Approximate values from a learned model for known or invented materials (not simulated directly)

Calculations on V$_8$O$_{13}$ in R-3, no. 148 with ML-r2SCAN+U (remark: without LO-TO splitting) yield a highest zone-center phonon of 701 cm⁻¹.
With ML-r2SCAN, we obtain for Be5Cd4Hg6S15 in P-1 (remark: without LO-TO splitting) a highest zone-center phonon of 568 cm⁻¹.
Calculations on InCrO$_3$ in R3m, no. 160 with ML-r2SCAN (remark: without LO-TO splitting) yield a highest zone-center phonon of 661 cm⁻¹.
Calculations on Tl2U2O7 in P63/m with ML-r2SCAN (remark: without LO-TO splitting) yield a highest zone-center phonon of 780 cm⁻¹.